calcium manganese tin oxide Ca₂Mn₂SnO₈ (C2/m) by ML-r2SCAN+U and HSE06 => highest polar longitudinal frequency 714 cm-1